| crystal | space group | method | CBM effective mass [m_0] |
|---|---|---|---|
| TlHAs2S6 | P-1 | ML-r²SCAN | 0.77 |
| CaCs2SiS4 | I222 | ML-r²SCAN | 0.68 |
| Hg2MoO4 | P2/c | ML-r²SCAN | 0.76 |
| LiCa2InTe4 | I-42m | ML-r2SCAN+rVV10 | 0.53 |
| C24H24P6O8Se2Zn | P-1 | ML-r2SCAN+rVV10 | 6.4 |
| Cu7P10I | C2/m | ML-r²SCAN | 0.38 |
| Mg2SnO4 | Pbam | ML-r²SCAN | 0.33 |
| Rb5Sn2F13 | C2/m | ML-r²SCAN | 0.70 |